ML-r2SCAN meta-GGA gives BaCa13La2In6O26 (space group #8) an energy difference between the first and second conduction bands of 0.85 eV.
ML-r2SCAN+rVV10 gives CsPaOBr4 (space group #1) an energy difference between the first and second conduction bands of 0.09 eV.
ML-r2SCAN+rVV10 gives Rb3Ag2Br2F3 (space group P-62c) an energy difference between the first and second conduction bands of 1.48 eV.
ML-r2SCAN+rVV10 gives C13H12F3NbN2 (space group #2) an energy difference between the first and second conduction bands of 0.05 eV.
ML-r2SCAN meta-GGA gives LaSn3SiP3S12 (space group #1) an energy difference between the first and second conduction bands of 0.14 eV.
ML-r2SCAN+rVV10 predicts that CsAg2TaTe4 (space group #40) has an energy difference between the first and second conduction bands of 0.02 eV.
ML-r2SCAN meta-GGA predicts that sodium niobate (NaNbO3) (space group #63) has an energy difference between the first and second conduction bands of 0.11 eV.
ML-r2SCAN+rVV10 predicts that C7H4O3Se (space group P21/c) has an energy difference between the first and second conduction bands of 0.01 eV.